Machine-learning estimates for possibly hypothetical materials.

Calculations on Sr on the As site (SrAs) in strontium aluminum arsenide SrAl2As2 in P2/m, #10 with ML-HSE06 (remark: further charges may be stable) yield a (+/0) thermodynamic transition level above the valence band edge of 0.5 eV.
With ML-r2SCAN with HSE06 band edges, we obtain for a native O interstitial (O_i) in nickel calcium oxide Ni3CaO4 in Cm, #8 (remark: further charges may be stable) a (+/0) thermodynamic transition level above the valence band edge of 0.7 eV.
Calculations on O-site F (FO) in PbFCl-type neodymium oxide chloride with ML-r2SCAN with HSE06 band edges (remark: further charges may be stable; 4f levels left out) yield a (+/0) thermodynamic transition level above the valence band edge of 5.7 eV.
With ML-HSE06, we obtain for Ba-site K (KBa) in barium lanthanum scandium oxide BaLa2Sc2O7 in P42/mnm, #136 (remark: further charges may be stable) a (+/0) thermodynamic transition level above the valence band edge of 0.3 eV.
With ML-r2SCAN with HSE06 band edges, we obtain for a native O interstitial (O_i) in ordered Mg0.8Cd0.2O in I-4m2, #119 (remark: further charges may be stable) a (+/0) thermodynamic transition level above the valence band edge of 0.6 eV.
With ML-HSE06, we obtain for C on P's site in P in Fd-3m (remark: further charges may be stable) a (+/0) thermodynamic transition level above the valence band edge of 0.1 eV.
With ML-HSE06, we obtain for Sc on Na's site in Na2LiAl3F12 in R-3m (remark: further charges may be stable) a (+/0) thermodynamic transition level above the valence band edge of 8.0 eV.
With ML-r2SCAN with HSE06 band edges, we obtain for O-site Br (Br_O) in vanadium(III) oxide hydroxide in I4/m, #87 (remark: further charges may be stable) a (+/0) thermodynamic transition level above the valence band edge of 1.8 eV.